# Properties predicted by machine learning

ML-DFT (PBEsol) gives Mn6PtGe in P-1 a resistivity at 300 K of 106 μΩ cm. ML-r²SCAN+rVV10 predicts that Fm-3m Pt(100) on Pnma La2TiO5(100), fit 3 (remark: this method failed a lab check) has a work of separation of 1.56 J/m². ML-DFT (r2SCAN) gives PbFCl-type neodymium oxide chloride a static dielectric constant of 13.5. ML-r²SCAN with HSE06 band edges gives V_Y in Y3BiO6 in Cmc21 (remark: further charges may be stable) a transition level above valence band (0/-1) of 0.68 eV. ML-r²SCAN with hybrid band edges gives amorphous Hf0.9Zn0.1O1.63N0.18 on 4H-SiC (remark: a learned potential made the glass; this method failed a lab check) an electron barrier of 0.59 eV. an ML model of the study of a defect (r²SCAN, against HSE06's band edges) gives Zr on Ta's site in Li2TaNbO6 in R3 (remark: further charges may be stable) a defect's formation energy in mid-gap, under the growth that favours it of 0.50 eV. ML-r²SCAN+rVV10 with HSE06 band edges gives O_S in ZrSnS3 in Pnma (in the growth limit that most favours this defect) (remark: further charges may be stable) a formation energy with Fermi level in mid gap of 0.53 eV. ML-DFT (r2SCAN) predicts that Hf2TaTiFe2Co2 in P-42m has a bulk modulus of 170 GPa. ML-r²SCAN+rVV10 predicts that Pt(001) in contact with Ta-ended tungsten carbide-type TaN(10−12) (remark: this method failed a lab check) has a work of separation of 5.50 J/m². ML-DFT (r2SCAN) gives Sr5La15In8Ru4 in P-1 a shear modulus of 17.5 GPa. ML-DFT (r2SCAN) gives melt-quenched amorphous In-Sn-Al-Ca-O (cation ratio In:Sn:Al:Ca = 64:19:11:6) (remark: a learned potential made the glass) a static dielectric constant of 15.0. ML-r²SCAN+U gives the (0001) facet of BaCaFe4O8 in P-31m a surface energy of 1.13 J/m2. ML-DFT (r2SCAN) gives the (113) facet of SnMnPt6 in P4/mmm a work function of 4.96 eV. ML-DFT (r2SCAN) predicts that the Sc–Rh exchange defect in Sc2RhAl3 in P63/mmc (charge: 0) has an energy to exchange two nearby atoms of 2.54 eV. ML-HSE06 + SOC predicts that Ge/AlxGa1−xAs (x = 0.5625) on In0.9375Al0.0625P(001) (remark: this method failed a lab check) has a hole barrier from the first layer into the second of 0.86 eV. ML-hybrid DFT (HSE06) predicts that K5SiSb3 in P21/c has a formation energy of -0.47 eV/atom. ML-hybrid DFT (HSE06) gives MnTi5S10 in P-3m1 a predicted band gap of 0.00 eV. ML-hybrid DFT (HSE06) gives K2Cr2TiS6 in C2/c a predicted band gap of 1.83 eV. ML-r²SCAN+rVV10 gives Pbcn Mo2C(010) on I-42d AgInSe2(101) (remark: this method failed a lab check) a work of separation of 2.27 J/m². ML-r²SCAN with hybrid band edges predicts that a-Sc2Ti2O7/InSb (remark: a learned potential made the glass; this method failed a lab check) has an electron barrier of 2.21 eV. ML-HSE06, on the structure from r²SCAN gives KCu2Ag3B8Cl3O16 in P-1 an electronic permittivity in HSE06 of 3.78. ML-DFT (r2SCAN) gives Ti40FeNi7Sb14Te2 in P-1 a shear modulus of 68 GPa. ML-r²SCAN with HSE06 band edges gives TiIr3 on top of ZnO(10-10) (remark: this method failed a lab check) an electron barrier of -0.13 eV. ML-r²SCAN with HSE06's shift predicts that melt-quenched amorphous Hf-Zn-La-O (cation ratio Hf:Zn:La = 44:30:26) (remark: a learned potential made the glass; this method failed a lab check) has a predicted Tauc gap of 4.89 eV. ML-DFT (r2SCAN) predicts that MgAl3Si5 in P-43m has a plasma frequency of 4.21 eV. ML-r²SCAN with HSE06 band edges predicts that Zr on Ge's site in MgGe2O5 in P-1 (in the growth that favours it most) (remark: further charges may be stable) has a formation energy with Fermi level in mid gap of 0.82 eV. ML-r²SCAN with HSE06's shift gives melt-quenched amorphous B-Si-Sr-O (cation ratio B:Si:Sr = 51:29:20) (remark: a learned potential made the glass; this method failed a lab check) a predicted Tauc gap of 6.91 eV. ML-r²SCAN+rVV10 predicts that the ZrS(001)/TiAlN2(001) [rock salt (100)] interface (remark: this method failed a lab check) has a work of separation of 1.23 J/m². ML-r²SCAN+rVV10 gives LaCe2Ga6SbP2 in P-6m2 a bulk modulus of 72 GPa. ML-r²SCAN+rVV10 predicts that FeTaS4 in Pmn21 has a bulk modulus of 43.6 GPa. ML-r²SCAN+U and PBEsol+U predicts that BaCo2(AsO4)2 in P-1 has an electronic permittivity of 3.50. ML-hybrid DFT (HSE06) gives SrBi2NiSe5 in P21/c an electronic permittivity of 10.8.